Neural-network predictions.

crystal, space group, system, theory, remark, result
tetragonal O4 Se1 Sr1, "I41/amd, #141", -, ML-r²SCAN, -, mean lattice thermal conductivity with one isotope of each element at 300 K by the Boltzmann equation in r2SCAN 5.0 W/(m K)
hexagonal titanium cobalt phosphide (TiCo6P4), "P-6m2, #187", (10-13)-oriented surface, ML-PBEsol, -, work function 4.48 eV
orthorhombic rubidium palladium telluride (RbPd3Te4), "Fmm2, #42", -, ML-r²SCAN+rVV10, -, energy of formation -0.49 eV/atom
Cs3ZnCoS3O13, P21, -, ML-r²SCAN, -, energy of formation -1.80 eV/atom
bilayer CdF(OH), -, -, ML-r²SCAN+rVV10, this method failed a lab check, work of separation 0.547 J/m²
orthorhombic Rb2PtS2(001) on rhombohedral MgPdF6(01-12), -, -, ML-r²SCAN+rVV10 with HSE06 band edges, -, valence offset (film less substrate) 2.87 eV
hexagonal lutetium iron boride (LuFe4B), "P6/mmm, #191", (10-11)-oriented surface, ML-r²SCAN, -, surface energy 2.39 J/m2
trigonal lead molybdenum oxide (PbMo2O8), "P-3m1, #164", "neutral vacant Mo site (Va_Mo), at the Mo-rich extreme", ML-r²SCAN+rVV10, -, defect formation energy 11.11 eV